At the ML-r2SCAN meta-GGA level, Ba8Ag2Ga (C2/m) shows a shear modulus μ of 6.3 GPa.

At the ML-HSE06 hybrid DFT level, Tl3NbO7 (P2_1) shows a static dielectric constant ε_0 of 35.6.

At the ML-r2SCAN+U and HSE06 level, Nd2CoO4 (Cmce) shows a high-frequency dielectric constant of 4.54.

At the ML-r2SCAN+D4 level, TlAlGe2Se2 (P-3m1) (temperature: 300) shows an isotopically pure average lattice thermal conductivity at room temperature (r2SCAN, BTE) of 2.70 W m-1 K-1.

At the ML-r2SCAN+rVV10 level, Pb2LaCl2F5 (I4/mmm) shows a hole effective mass of 1.54 m_e.

According to ML-r2SCAN+D3, amorphous Sb24Si7Se69 (remark: a learned potential made the glass) has a ΔE_f of -0.17 eV/atom.

At the ML-r2SCAN meta-GGA level, K3AgO2 (Ibam) shows a CBM effective mass of 0.72 m_e.

According to ML-r2SCAN+rVV10, SrBi2O(BO3)2 (Pnma) has a hole effective mass of 2.25 m_e.

According to ML-HSE06 + spin-orbit coupling, the Al0.875In0.125Sb/Ga0.4375Al0.5625Sb heterojunction grown on InAs(001) (remark: this method failed a lab check) has a conduction band step from In0.125Al0.875Sb to Al0.5625Ga0.4375Sb of 0.01 eV.

At the ML-r2SCAN meta-GGA level, Mg6Ta2Mn9Sn3Ir14 (R-3m) shows a plasma frequency ω_p of 2.20 eV.

At the ML-r2SCAN meta-GGA level, amorphous Ge17Hf6Se77 (remark: a learned potential made the glass) shows a zero-frequency dielectric constant of 8.8.

According to ML-r2SCAN+rVV10 with HSE06 band edges, Y (0001)/monolayer WSe2 (remark: this method failed a lab check) has an n-type SBH of 0.73 eV.